Estimates, from a fitted model

For each compound: ML-estimated ionization energy [electron volts]; ML-estimated low-frequency dielectric constant
Sr3Cd6GaAsP6 is 4.58, 17.8
Ag3BiSe3 is 5.29, 33.6
SrMg2P2 is 4.59, 12.5
SnH5CCl3N2 is 6.83, 7.1
CaO2 is 5.49, 9.7
Rb3ScBr6 is 6.26, 6.5
Cs5Sb2PdCl15 is 6.11, 6.7
CH5N2GeBr3 is 6.48, 4.83
CuCBrN is 6.09, 4.67
monoclinic Cs3InAs2 (space group C2/c, #15) is 2.32, 11.4
GeCl2 is 7.17, 17.3
Ba1.81Sn0.19N2 is 2.25, 19.5
Al3TlGaCl15 is 9.13, 4.63
SnH6NCl3O is 6.81, 9.7
Tl1.77Li0.23SiS3 is 5.55, 21.3
ZnSnP1.88As0.12 is 5.59, 12.6